Learned estimates of DFT results (not simulated directly).

Compound, Symmetry, Functional, ion-clamped dielectric constant
Li4Ti5Ag6S15, "P1, triclinic", ML-r2SCAN and r2SCAN+rVV10, 8.8
Rb2Ba(SeO4)2, "R-3m, rhombohedral", ML-hybrid DFT (HSE06), 2.60